Properties predicted by machine learning (not simulated directly).

[ML-r2SCAN+rVV10] trigonal InLu5Te4 [P312]: bare plasma frequency ωpl = 3.2 eV
[ML-r2SCAN meta-GGA] monoclinic LiZrO5P [C2/c], (100) surface plane: surface energy = 0.7 J/m^2
[ML-HSE06 hybrid DFT] amorphous Si68Al17Sc15 oxide (remark: a learned potential made the glass): predicted bandgap energy with band tails included = 5.7 eV
[an ML model of a dielectric-dependent hybrid + SOC] PbSnO3/KNbO3 heterojunction, (001) orientation, at the in-plane lattice constant of LaAl0.75Lu0.25O3 (remark: this method failed a lab check): valence-band edge of PbSnO3 above that of KNbO3 = 0.6 eV
[ML-r2SCAN meta-GGA] trigonal Mg5TeSe3S [P3m1], (11-20) surface plane: ionization energy = 5.5 eV
[ML-r2SCAN meta-GGA] orthorhombic Zn6IrCo [Pmm2]: incompressibility = 136 GPa
[ML-HSE06 hybrid DFT] SrZr4(AsO4)6 [R-3], P on O's site (remark: further charges may be stable): (0/1-) level relative to the valence band maximum = 4.0 eV
[ML-r2SCAN meta-GGA] amorphous Al82Si6Sr6Y6 oxide (remark: a learned potential made the glass): predicted bandgap energy with band tails included = 4.2 eV
[ML-PBEsol+U] orthorhombic Cu3Y3NdO9 [Pbam]: ε_inf = 6.3
[ML-RPBE] tetragonal CuTi8ScHfN8 [I-42m], (102) surface plane: adsorption energy of atomic nitrogen at the GGA-RPBE level = -2.0 eV
[ML-HSE06 + SOC] Ge0.9375Sn0.0625/AlAs0.875P0.125 on GaAs(110) (remark: this method failed a lab check): conduction-band edge of AlAs0.875P0.125 above that of Ge0.9375Sn0.0625 = 0.1 eV
[ML-r2SCAN meta-GGA] amorphous Si0.66Sc0.21Ti0.13Ox (remark: a learned potential made the glass): ΔEf = -3.1 eV per atom
[ML-HSE06 hybrid DFT] monoclinic InSc3S6 [C2], Va_S center (remark: further charges may be stable): (1+/0) level relative to the valence band maximum = 2.0 eV
[ML-r2SCAN+rVV10 with HSE06 band edges] W(110) bonded to ZrO2-terminated BaZrO3(001): electron Schottky barrier = 1.2 eV
[ML-r2SCAN with HSE06 band edges] monoclinic Ti2La2SiO9 [C2/m], Zn_Ti center, in the growth that favours it most (remark: further charges may be stable): formation energy with the Fermi level at midgap = 1.2 eV
[ML-r2SCAN meta-GGA] BaSr2Si3O9 [P-1], neutral O vacancy, O-rich: E_form = 5.7 eV
[ML-r2SCAN+U] monoclinic VHfSi2O7 [C2], (30-2) surface plane: surface energy = 1.4 J/m^2
[ML-r2SCAN, quasi-harmonic to first order] triclinic Zn9Cu2Ni [P-1]: mean linear thermal expansion coefficient at 300 K from r2SCAN = 20 ppm/°C
[ML-r2SCAN meta-GGA] monoclinic CuCdMgGeS4 [Cm], paired Cu-on-Cd and Cd-on-Cu antisites, charge: 0: defect formation energy E_form of a closely spaced antisite pair = -0.2 eV
[ML-r2SCAN+rVV10] triclinic Cd2Nb3Cs3Te6Se2 [P-1]: incompressibility = 25 GPa
[ML-r2SCAN meta-GGA] hexagonal FeSb [P6_3/mmc], (10-11) surface plane: surface energy = 0.9 J/m^2
[ML-r2SCAN+rVV10] orthorhombic Ba3AsO [Pmma]: E_f = -1.8 eV per atom
[ML-r2SCAN meta-GGA] cubic PtZn3 [Pm-3m], (111) surface plane: energy of hydrogen adsorption with the regularized-restored SCAN (r²SCAN) functional = -0.2 eV
[ML-r2SCAN+rVV10 with HSE06 band edges] Pd(001) bonded to SnO2(110): electron Schottky barrier = 0.2 eV